MgCa2N2 (space group I4/mmm, No. 139) by ML-DFT-r2SCAN → predicted volume deformation potential of the band gap a_V -1.76 eV
Fe2CuPdO6 (space group P21/c) by ML-DFT-r2SCAN → predicted volume deformation potential of the band gap a_V -0.14 eV
CaB2O4 (space group P63) by ML-DFT-r2SCAN → predicted volume deformation potential of the band gap a_V -4.50 eV
Ni2SiO3Cl2 (space group I4/m, No. 87) by ML-DFT-r2SCAN → predicted volume deformation potential of the band gap a_V -0.56 eV